Estimates for ideal, clean interfaces

Within surrogate r²SCAN+rVV10, Ti$_3$B$_4$(001) [Immm] on top of ZrRh$_3$(100) [Pm$\bar{3}$m] is found to have a work of separation of 5.1 J/m².
TaNi$_2$(001) [I4/mmm] on top of BaCu$_2$O$_2$(001) [I4$_1$/amd] was studied in surrogate r²SCAN+rVV10 (remark: this method failed a lab check: work of separation), where its work of separation equals 2.03 J/m².
zinc oxide (11$\bar{2}$0) [P6$_3$mc] on top of boron suboxide (01$\bar{1}$2) [R$\bar{3}$m] was studied in surrogate r²SCAN+rVV10, where its work of separation equals 3.21 J/m².
technetium(10$\bar{1}$0) [P6$_3$/mmc] on top of Pd$_7$Se$_4$(100) [P2$_1$2$_1$2] was studied in surrogate r²SCAN+rVV10, where its work of separation equals 3.39 J/m².
Ti$_2$AlN(0001) [P6$_3$/mmc] on top of RbLuO$_2$(10$\bar{1}$4) [R$\bar{3}$m] was studied in surrogate r²SCAN+rVV10 (remark: this method failed a lab check: work of separation), where its work of separation equals 0.95 J/m².
Fm-3m Ni(111) on Pnma Cr3C2(001) was studied in surrogate r²SCAN+rVV10, where its work of separation equals 4.62 J/m².
Fm-3m LaBi(100) on Fm-3m Ir(111) was studied in surrogate r²SCAN+rVV10, where its work of separation equals 2.69 J/m².
indium phosphide (110) [F$\bar{4}$3m] on top of aluminum carbide (0001) [R$\bar{3}$m] was studied in surrogate r²SCAN+rVV10, where its work of separation equals 0.52 J/m².
Within surrogate r²SCAN+rVV10, V$_3$B$_2$(201) [P4/mbm] on top of aluminum titanate (010) [Cmcm] (remark: this method failed a lab check: work of separation) is found to have a work of separation of 1.83 J/m².
Within surrogate r²SCAN+rVV10, Cu$_2$ZnSiTe$_4$(110) [I$\bar{4}$2m] on top of scandium(III) telluride (001) [Fddd] is found to have a work of separation of 0.68 J/m².
Within surrogate r²SCAN+rVV10, lithium(110) deposited on thortveitite-structured yttrium disilicate (110) (remark: this method failed a lab check: a work of adhesion's change between two substrates) is found to have a work of separation of 1.21 J/m².
Within surrogate r²SCAN+rVV10, lithium(111) [Im$\bar{3}$m] on top of indium phosphide (110) [F$\bar{4}$3m] (remark: this method failed a lab check: work of separation) is found to have a work of separation of 1.94 J/m².
titanium aluminide (001) [P4/mmm] on top of Nb$_3$B$_2$(111) [P4/mbm] was studied in surrogate r²SCAN+rVV10, where its work of separation equals 5.06 J/m².
Within surrogate r²SCAN+rVV10, copper gallium diselenide (103) [I$\bar{4}$2d] on top of Ba$_2$ZnN$_2$(110) [I4/mmm] is found to have a work of separation of 0.96 J/m².
Within surrogate r²SCAN+rVV10, cobalt distannide (101) [I4/mcm] on top of CuAu(101) [P4/mmm] is found to have a work of separation of 1.97 J/m².
Within surrogate r²SCAN+rVV10, Ce(001) on V-ended V3Si(001) (A15 structure) (remark: this method has passed no lab check, and failed one on pairs that react) is found to have a work of separation of 3.09 J/m².
Within surrogate r²SCAN+rVV10, silver(111) [Fm$\bar{3}$m] on top of Nb$_3$Si(100) [P4$_2$/n] is found to have a work of separation of 2.43 J/m².
Within surrogate r²SCAN+rVV10, BaMoO$_3$(100) [Pm$\bar{3}$m] on top of ZrIr$_3$(111) [Pm$\bar{3}$m] is found to have a work of separation of 2.57 J/m².
Within surrogate r²SCAN+rVV10, P-6m2 TaN(11-20) on Im-3m Cs(111) is found to have a work of separation of 0.82 J/m².
lithium(100) [Im$\bar{3}$m] on top of titanium dioxide (112) [I4$_1$/amd] was studied in surrogate r²SCAN+rVV10 (remark: this method failed a lab check: work of separation), where its work of separation equals 1.53 J/m².
P63/mmc Ti2GaN(10-10) on P63/mmc WSe2(0001) was studied in surrogate r²SCAN+rVV10 (remark: this method failed a lab check: work of separation), where its work of separation equals 0.47 J/m².
Within surrogate r²SCAN+rVV10, TlErS$_2$(0001) [R$\bar{3}$m] on top of silicon nitride (0001) [P6$_3$/m] is found to have a work of separation of 0.65 J/m².
lead(100) [Fm$\bar{3}$m] on top of titanium dioxide (101) [P4$_2$/mnm] was studied in surrogate r²SCAN+rVV10 (remark: this method failed a lab check: work of separation), where its work of separation equals 0.48 J/m².
Ti$_3$B$_4$(001) [Immm] on top of chromium(110) [Im$\bar{3}$m] was studied in surrogate r²SCAN+rVV10, where its work of separation equals 3.31 J/m².